Estimates for ideal, clean interfaces

{"formula": "Cu (100) [Fm3̄m] on an AlGaN₂ (010) [Pmc2₁] [wurtzite (10-10)] substrate", "xc": "ML-r²SCAN+rVV10", "remark": "this method failed a lab check: work of separation", "interface separation energy [J/m2]": 2.1}